Within ML-r2SCAN+rVV10, Ru2 Se2 Sn1 Te3 Y2 (Cc) (temp. 300 K) is found to have an isotopically pure lattice thermal conductivity of 1.13 W/m-K.